ML-r2SCAN gives Hg3Pt12Se5S10 in I-4, tetragonal (temperature: 300) a mean lattice thermal conductivity with one isotope of each element at 300 K by the Boltzmann equation in r2SCAN of 6 W/(m K).